These calculated values have been blurred a little, so none is exact.

For the (Al_Si + La_Hf) complex in hafnon (hafnium orthosilicate) (remark: Al_Si–La_Hf can rearrange into a lower defect), approximate hybrid DFT (HSE06) gives the binding energy of the complex (positive if bound) for neutral pair from neutral constituents as 0.28 eV.
According to approximate r2SCAN+rVV10 with HSE06 band edges, the band offset VBM(ZrS₂) − VBM(MoTeS) for 1L-MoTeS/1L-ZrS₂ (remark: this method failed a lab check: barrier for holes) equals -0.3 eV.
The approximate DFT (r2SCAN) value of the free energy change per solute atom on segregation from the bulk to grain boundaries for F dissolved in Pd at 700 K is about -0.4 eV.
Property: lowest energy found at a separation of 3.53 Å relative to the nearest-neighbor pair (charge state 0); system: the (Ca_Ga + Cl_O) complex in β-gallia; approximate DFT (r2SCAN) value: about -0.05 eV.
In the case of Fm-3m Co2MnSi(110) on P-4m2 InGaP2(100) [zincblende (110)] (remark: this method failed a lab check: work of separation), the separation work from approximate r2SCAN+rVV10 is 2.29 J m-2.
Entry for the (N_Te + P_Te) complex in zinc-blende ZnTe (remark: the host may rearrange around N_Te–P_Te(+2); a lower state of N_Te–P_Te(+1) may be missing): approximate hybrid DFT (HSE06) metastable double donor level (2+/+) above E_v = 0.33 eV.
The approximate DFT (r2SCAN) functional places the binding energy of the complex (positive if bound) for (Cl_O-N_O)•• formed from Cl_O• + N_O• for the (Cl_O + N_O) complex in β-gallia (C2/m) at -0.11 eV.
If you need the φ_Bp for monoclinic ScTaO₄(110) with a hexagonal Mo₂GaC(0001) overlayer (remark: this method failed a lab check: a barrier's change between two metals on one substrate), approximate r2SCAN+rVV10 with HSE06 band edges gives about 3.97 eV.
Applied to the (N_O + Cuᵢ) complex in α-quartz silicon dioxide (P3₂21) (remark: the host may rearrange around N_O–Cu_i(-2)), approximate hybrid DFT (HSE06) gives the metastable double acceptor level (-/2-) below E_c as 1.41 eV.
In this work, the metastable transition level (4+/3+) above E_v for the (C_N + V_Ga) complex in α-gallium(III) nitride (remark: C_N–v_Ga(+4) can rearrange into a lower defect; C_N–v_Ga can rearrange into a lower defect) at the approximate hybrid DFT (HSE06) level is 0.50 eV.
System: h-BN monolayer supported on Ta(111); functional: approximate r2SCAN+rVV10 with HSE06 band edges; φ_Bp: 4.40 eV.
We consider Be on Ga's site next to Mn on Ga's site in wurtzite GaN (P63mc), for which the approximate DFT (r2SCAN) binding energy of the complex (positive if bound) for (Be_Ga-Mn_Ga)× formed from Be_Ga′ + Mn_Ga• is 0.93 eV.
At the approximate r2SCAN+rVV10 with HSE06 band edges level, the φ_Bn for HfSe₂ monolayer supported on IrO₂(110) (remark: this method failed a lab check: a barrier's change between two contacts, against spectra) is about 0.55 eV.
